Output of a DFT surrogate.

At the ML-r2SCAN level, AlSb(001) covered by HfN shows an areal energy density of the interface of 0.90 J/m².
At the ML-r2SCAN level, H-terminated diamond(001) covered by Sb shows an areal energy density of the interface of 0.66 J/m².
At the ML-r2SCAN level, InGaAs2(001) covered by HfMo2 shows an areal energy density of the interface of 0.33 J/m².
According to ML-r2SCAN, GaN(0001) covered by GdSi has an areal energy density of the interface of 0.55 J/m².
At the ML-r2SCAN level, Ti3Ga on α-Ga2O3(0001) shows an areal energy density of the interface of -3.26 J/m².
At the ML-r2SCAN level, AlGaN2(0001) covered by ZrPt3 shows an areal energy density of the interface of 1.46 J/m².
According to ML-r2SCAN, WNi4 on CdZnTe2(001) has an areal energy density of the interface of 1.16 J/m².
At the ML-r2SCAN level, Cd2SeTe(110) covered by Ni2Si shows an areal energy density of the interface of 1.47 J/m².
At the ML-r2SCAN level, β-Ga2O3(100) covered by Li shows an areal energy density of the interface of -6.17 J/m².
According to ML-r2SCAN, CuAl on 6H-SiC(000-1) has an areal energy density of the interface of 1.99 J/m².
At the ML-r2SCAN level, PdSn on CdSe(000-1) shows an areal energy density of the interface of 0.78 J/m².
According to ML-r2SCAN, Ga2AsP(110) covered by Ca has an areal energy density of the interface of -2.83 J/m².
According to ML-r2SCAN, Si(111) covered by ZrRu2, with Ag segregation has an areal energy density of the interface of -0.04 J/m².
According to ML-r2SCAN, SiGe(001) covered by Ti3SiC2 has an areal energy density of the interface of 0.58 J/m².
At the ML-r2SCAN level, N-terminated diamond(110) covered by TiSi2 shows an areal energy density of the interface of 4.77 J/m².
According to ML-r2SCAN, SiGe(110) covered by NbS has an areal energy density of the interface of 0.53 J/m².